# Learned estimates of DFT results for known or invented materials (not first-principles results)

orthorhombic MgY2S4 in Cmc21, (110) slab by ML-DFT (r2SCAN) -> tensile surface stress τ averaged over in-plane directions 0.3 N/m
CeMnSi2 in Cmcm, (010) surface by ML-DFT (r2SCAN) -> tensile surface stress τ averaged over in-plane directions 0.7 N/m
Au2Co in I4/mmm, (001) surface by ML-DFT (r2SCAN) -> tensile surface stress τ averaged over in-plane directions 1.4 N/m
orthorhombic Os3Zr in Pmmn, (021) slab by ML-DFT (r2SCAN) -> tensile surface stress τ averaged over in-plane directions 3.2 N/m
orthorhombic Cd2Zn3Mg5S10 in Pbcm, (100) slab by ML-r2SCAN+rVV10 -> tensile surface stress τ averaged over in-plane directions 0.1 N/m
orthorhombic V2CaBaO7 in Pnma, (100) slab by ML-DFT (r2SCAN) -> tensile surface stress τ averaged over in-plane directions 0.1 N/m
tetragonal TiRuO4 in I41md, (100) slab by ML-DFT (r2SCAN) -> tensile surface stress τ averaged over in-plane directions 1.0 N/m
orthorhombic Mo2Sr3O9 in Pnma, (001) slab by ML-DFT (r2SCAN) -> tensile surface stress τ averaged over in-plane directions -0.2 N/m
cubic GaIn3Sb4 in P-43m, (100) slab by ML-r2SCAN+rVV10 -> tensile surface stress τ averaged over in-plane directions 0.5 N/m
orthorhombic PtCo4Mn3 in Amm2, (120) slab by ML-DFT (r2SCAN) -> tensile surface stress τ averaged over in-plane directions 1.3 N/m
trigonal Mo2KRb3O8 in P-3m1, (10-10) slab by ML-DFT (r2SCAN) -> tensile surface stress τ averaged over in-plane directions 0.2 N/m
monoclinic Pt8Pd2Cr in C2/m, (001) slab by ML-DFT (r2SCAN) -> tensile surface stress τ averaged over in-plane directions 3.0 N/m
tetragonal BeCd4Se5 in I-4, (100) slab by ML-DFT (r2SCAN) -> tensile surface stress τ averaged over in-plane directions 0.2 N/m
Sr8YV3O16 in I4/m, (231) surface by ML-DFT (r2SCAN) -> tensile surface stress τ averaged over in-plane directions 0.2 N/m
orthorhombic Pt3N2 in Imma, (011) slab by ML-DFT (r2SCAN) -> tensile surface stress τ averaged over in-plane directions 1.1 N/m
monoclinic In5S5Cl in P21/m, (201) slab by ML-r2SCAN+rVV10 -> tensile surface stress τ averaged over in-plane directions 0.2 N/m
MgSe in P63mc, (21-30) surface by ML-r2SCAN+rVV10 -> tensile surface stress τ averaged over in-plane directions 0.2 N/m
monoclinic RhWNb2 in Cm, (22-1) slab by ML-DFT (r2SCAN) -> tensile surface stress τ averaged over in-plane directions 2.9 N/m
orthorhombic Ga5La3Ge in Imma, (011) slab by ML-DFT (r2SCAN) -> tensile surface stress τ averaged over in-plane directions 0.8 N/m
orthorhombic CoGeOSe in Pca21, (100) slab by ML-DFT (r2SCAN) -> tensile surface stress τ averaged over in-plane directions 0.1 N/m
tetragonal Zr2Am4O in I4/mmm, (001) slab by ML-DFT (r2SCAN) -> tensile surface stress τ averaged over in-plane directions 0.9 N/m
tetragonal Ca2BaCsSiAs in P4/nmm, (001) slab by ML-DFT (r2SCAN) -> tensile surface stress τ averaged over in-plane directions 0.6 N/m
rhombohedral Ir3AgSi7 in R-3c, (10-11) slab by ML-DFT (r2SCAN) -> tensile surface stress τ averaged over in-plane directions 0.1 N/m
NaBeCl3 in Pnma, (001) surface by ML-r2SCAN+rVV10 -> tensile surface stress τ averaged over in-plane directions 0.1 N/m